Estimates for ideal, clean interfaces

Task: estimate the ML-r²SCAN+rVV10 result for a monoclinic Pt5Se4(001)/α-Ta(110) junction.
Answer: work of separation 3.54 J/m²

Q: What does ML-r²SCAN+rVV10 give for Pmmn RuB2(100) on P63/mcm Sc5Si3(0001)?
A: The work of separation is 3.39 J/m².

Task: estimate the ML-r²SCAN+rVV10 result for a cubic Li2AgSb(110)/cubic ScPtSb(110) junction.
Answer: work of separation 2.02 J/m²

Task: estimate the ML-r²SCAN+rVV10 result for Pd(001) on Sn-ended Zr2SnC(0001) (211 MAX structure) (remark: this method has passed no lab check, and failed one on pairs that react).
Answer: work of separation 4.03 J/m²

Task: estimate the ML-r²SCAN+rVV10 result for a FeB-type TiB(101)/fluorite-type PtIn2(111) junction.
Answer: work of separation 2.93 J/m²

Task: estimate the ML-r²SCAN+rVV10 result for a cubic RbBr(100)/orthorhombic inverse perovskite Sr3SiO(010) junction.
Answer: work of separation 0.47 J/m²

Task: estimate the ML-r²SCAN+rVV10 result for a tetragonal CdSnP2(110)/rhombohedral KHoS2(10-14) junction.
Answer: work of separation 0.62 J/m²

Task: estimate the ML-r²SCAN+rVV10 result for Fd-3m LaMg2(110) on Pnma ThSe2(101) (remark: this method failed a lab check: work of separation).
Answer: work of separation 1.27 J/m²

Task: estimate the ML-r²SCAN+rVV10 result for a trigonal SrMg2Sb2(0001)/SnSe(100) (Pnma) junction.
Answer: work of separation 0.59 J/m²

Q: What does ML-r²SCAN+rVV10 give for Rh(111) on a Ti-terminated Ti5Si3(10−11) substrate (remark: this method has passed no lab check, and failed one on pairs that react)?
A: The work of separation is 5.24 J/m².

Q: What does ML-r²SCAN+rVV10 give for Na(110) on a KCl(110) substrate (remark: this method failed a lab check: a work of adhesion's change between two substrates)?
A: The work of separation is 0.29 J/m².

Q: What does ML-r²SCAN+rVV10 give for a hexagonal NdGa2(10-12)/NaCl-type NdS(100) junction?
A: The work of separation is 1.55 J/m².

Q: What does ML-r²SCAN+rVV10 give for Pm-3m ScAl3(111) on P-3m1 Nd2O3(0001) (remark: this method failed a lab check: work of separation)?
A: The work of separation is 1.18 J/m².

Q: What does ML-r²SCAN+rVV10 give for a palmierite-type Sr3V2O8(01-12)/orthorhombic ZnAs(001) junction?
A: The work of separation is 0.76 J/m².

Task: estimate the ML-r²SCAN+rVV10 result for a cubic KCl(110)/orthorhombic RbO(011) junction.
Answer: work of separation 0.27 J/m²

Q: What does ML-r²SCAN+rVV10 give for I4/mmm In(001) on F-43m LiZnN(110) (remark: this method failed a lab check: work of separation)?
A: The work of separation is 1.04 J/m².

Task: estimate the ML-r²SCAN+rVV10 result for an orthorhombic BaPd(010)/cubic RuAl(100) junction.
Answer: work of separation 2.23 J/m²

Task: estimate the ML-r²SCAN+rVV10 result for a body-centered cubic Nb(110)/hexagonal SrAs(10-10) junction (remark: this method failed a lab check: work of separation).
Answer: work of separation 2.14 J/m²

Q: What does ML-r²SCAN+rVV10 give for Pm-3m Fe4N(111) on P-31c Ti6O(0001)?
A: The work of separation is 5.44 J/m².

Q: What does ML-r²SCAN+rVV10 give for Pm-3m Mg3NF3(100) on F-43m TaRuSb(100)?
A: The work of separation is 1.5 J/m².

Task: estimate the ML-r²SCAN+rVV10 result for a matlockite-type BaHCl(101)/chalcopyrite MgGeAs2(001) junction.
Answer: work of separation 0.7 J/m²

Task: estimate the ML-r²SCAN+rVV10 result for a cubic antiperovskite Na3OCl(110)/cubic BaS(100) junction.
Answer: work of separation 0.44 J/m²

Q: What does ML-r²SCAN+rVV10 give for Ca(001) on a ZrSi(111) substrate (remark: this method has passed no lab check, and failed one on pairs that react)?
A: The work of separation is 1.78 J/m².

Q: What does ML-r²SCAN+rVV10 give for a cubic LaPt2(111)/hexagonal Tm(0001) junction?
A: The work of separation is 3.14 J/m².

Q: What does ML-r²SCAN+rVV10 give for Pnma NiSi(001) on P63/mmc Dy(10-11)?
A: The work of separation is 3.44 J/m².

Task: estimate the ML-r²SCAN+rVV10 result for R-3m Ti8C5(01-12) on I41/amd LuPO4(110) (remark: this method failed a lab check: work of separation).
Answer: work of separation 1.13 J/m²

Task: estimate the ML-r²SCAN+rVV10 result for a tetragonal Cu2ZnGeSe4(001)/cubic AgCl(100) junction.
Answer: work of separation 0.67 J/m²

Task: estimate the ML-r²SCAN+rVV10 result for a hexagonal WB2(0001)/trigonal Mg4Ta2O9(0001) junction (remark: this method failed a lab check: work of separation).
Answer: work of separation 2.19 J/m²

Task: estimate the ML-r²SCAN+rVV10 result for Fddd RuAl2(001) on P-4m2 InGaP2(001) [zincblende (100)].
Answer: work of separation 1.87 J/m²

Q: What does ML-r²SCAN+rVV10 give for an orthorhombic ZrPtGe(101)/cubic Fe(100) junction?
A: The work of separation is 3.83 J/m².

Q: What does ML-r²SCAN+rVV10 give for a CaF2-type NiSi2(110)/rhombohedral PtTe(0001) junction?
A: The work of separation is 0.71 J/m².

Task: estimate the ML-r²SCAN+rVV10 result for a hexagonal MoC(10-10)/cubic RbAu(110) junction (remark: this method failed a lab check: work of separation).
Answer: work of separation 1.38 J/m²